1. glassy Si21As23Sb17P39: ML-r²SCAN+rVV10 (remark: a learned potential made the glass) modulus of elasticity 41 GPa
2. W2GaC (0001) [P6_3/mmc, #194]: ML-RPBE hydrogen adsorption energy calculated with the RPBE functional -0.7 eV
3. glassy 80.2Y2O3·19.8WO3: ML-r²SCAN+rVV10 (remark: a learned potential made the glass) density 5.5 g/cm3
4. amorphous Ge37Y36Ti16Sr11 oxide: an ML model of a learned potential density 4.5 g/cm3
5. GeSeTe (010) [I2_12_12_1, #24]: ML-r²SCAN+rVV10 surface energy σ 0.4 J/m2
6. cubic VN(100) on top of cubic Ag2O(100): ML-r²SCAN+rVV10 with HSE06 band edges (remark: this method failed a lab check) electron Schottky barrier 0.0 eV
7. Ba contact on α-Ga2O3(0001): ML-DFT (r2SCAN) energy per unit interface area -3.9 J/m2
8. PbSc2Te4 [Pnma, #62]: ML-r²SCAN+rVV10 formation energy -1.1 eV/atom
9. MnNiZn (051) [Imm2, #44]: ML-DFT (r2SCAN) surface energy σ 1.8 J/m2
10. glassy 66.7SiO2-24MgO-9.3Y2O3 (mol%): ML-DFT (r2SCAN) (remark: a learned potential made the glass) predicted bandgap with tail states 4.6 eV
11. PdSn4 on GaN(10-10): ML-r²SCAN with HSE06 band edges (remark: this method failed a lab check) electron Schottky barrier 1.1 eV
12. Al2Se2FCl [Cmc2_1, #36]: ML-r²SCAN+rVV10 conduction-band effective mass 0.4 m₀
13. single-layer PtSe2 in contact with Sb(01-12): ML-r²SCAN+rVV10 with HSE06 band edges (remark: this method failed a lab check) electron Schottky barrier 0.6 eV
14. NbIr contact on GaP(001): ML-r²SCAN with HSE06 band edges (remark: this method failed a lab check) electron Schottky barrier 1.0 eV
15. BeZnO2 (102) [I-42d, #122], from the bulk band edges: ML-hybrid DFT (HSE06) ionization energy 7.4 eV
16. NaBaNb2O6 (110) [Fm-3m, #225]: ML-DFT (r2SCAN) work function 3.2 eV